Surrogate-model predictions

alpha-GaN, C on Ga's site next to Hf on Ga's site
functional: ML-predicted HSE06
binding energy (positive if they attract) (C_Ga(+1) + Hf_Ga(+1) → C_Ga–Hf_Ga(+2)): 0.04 eV